Properties predicted by machine learning for materials that may not exist:

When Ba6Te6Ir2RuPt2 (space group P-31m, #162) is calculated with ML-r2SCAN+rVV10, the ⟨ε2^inter⟩ (800–2500 nm) is 6.8.
We ran ML-r²SCAN on Y2AuIrB2N2 (space group P-4m2, #115) and found that its ⟨ε2^inter⟩ (800–2500 nm) is 17.1.
When Sr2Cu3Sn (space group Pmm2, #25) is calculated with ML-r²SCAN, the ⟨ε2^inter⟩ (800–2500 nm) is 24.5.
We ran ML-r²SCAN on Ba4La10Ge5SbAs4 (space group Cmce, #64) and found that its ⟨ε2^inter⟩ (800–2500 nm) is 11.8.
We ran ML-r²SCAN on Co4Rh (space group I4/m, #87) and found that its ⟨ε2^inter⟩ (800–2500 nm) is 40.0.
We ran ML-r²SCAN on Hf4NbVB12 (space group I4/mmm) and found that its ⟨ε2^inter⟩ (800–2500 nm) is 38.3.
We ran ML-r²SCAN on V2Ni21B6 (space group Fm-3m) and found that its ⟨ε2^inter⟩ (800–2500 nm) is 54.0.
We ran ML-r²SCAN on Ba2Ca (space group I4/mmm, #139) and found that its ⟨ε2^inter⟩ (800–2500 nm) is 25.6.
We ran ML-r²SCAN on Sc4Mg5Pd2 (space group P2/m, #10) and found that its ⟨ε2^inter⟩ (800–2500 nm) is 43.2.
When Ti2AgAs3 (space group Fmmm, #69) is calculated with ML-r²SCAN, the ⟨ε2^inter⟩ (800–2500 nm) is 33.3.
We ran ML-r²SCAN on ZrPtBi (space group I4/mmm, #139) and found that its ⟨ε2^inter⟩ (800–2500 nm) is 27.3.
When Zr6CAl (space group Pmmn) is calculated with ML-r²SCAN, the ⟨ε2^inter⟩ (800–2500 nm) is 40.1.